Machine-learning estimates, not calculations

| Crystal | Space group | System | Method | Remark | Result |
|---|---|---|---|---|---|
| ZrO2 | P21/c | interstitial Ba with charge +2, monoclinic | ML-estimated HSE06 | - | kinetic barrier to long-range diffusion 2.05 eV |
| 4H-SiC | - | nearest-neighbor pair of an extra, interstitial iron atom and beryllium on the silicon site | estimated HSE06 | - | binding energy evaluated at the valence band's top 2.38 eV |
| alpha-Al2O3 | - | Ti on Al's site next to interstitial Li | estimated HSE06 | - | pair binding energy (Ti_Al(0) + Li_i(+1) → Ti_Al–Li_i(+1)) 0.11 eV |
| polar orthorhombic HfO2 | - | Ca at a Hf site paired with Te substituting for O | ML-estimated HSE06 | - | binding energy (positive if they attract) (between neutral defects) 3.08 eV |
| HfZrO4 | Pc | Be-on-Hf substitution with one K atom in an interstitial position as its nearest neighbour, an ordered alloy | estimated HSE06 | - | energy released by the reaction Be_Hf(0) + K_i(+1) → Be_Hf–K_i(+1) 1.23 eV |
| β-Si3N4 | - | nearest-neighbor pair of substitutional Zn on the Si sublattice and Sr in place of one Si atom | estimated HSE06 | - | fixed-charge binding energy (q = 0) 1.47 eV |
| silicon | - | Na at an interstitial site and the Al_Si substitutional defect side by side | ML-predicted HSE06 | - | binding energy for all-neutral constituents 1.71 eV |
| wurtzite AlN | - | Li substituting for Al paired with a K interstitial | estimated HSE06 | - | binding energy (positive if they attract) (Fermi level at the conduction band's bottom) 1.76 eV |
| wurtzite GaN | P63mc | nearest-neighbor pair of Y replacing a Ga atom and C substituting for N | ML-predicted HSE06 | shallow levels aren't counted | transition level for +5/+3 relative to the VBM 0.03 eV |
| bulk 2H-MoS2 | - | complex of N at an interstitial site and the P_Mo substitutional defect at nearest-neighbour separation | ML-predicted HSE06 | - | fixed-charge binding energy for P_Mo(-1) + N_i(+1) → P_Mo–N_i(0) 1.49 eV |
| alpha-quartz SiO2 | P3221 | Ca-on-Si substitution immediately neighbouring P occupying one Si site | surrogate HSE06 | - | binding energy (positive if they attract) (Ca_Si(-2) + P_Si(+1) → Ca_Si–P_Si(-1)) 2.61 eV |
| BeO | P63mc | Re migration by the interstitial mechanism, wurtzite, charge +3 | ML-predicted r2SCAN | - | migration barrier 2.6 eV |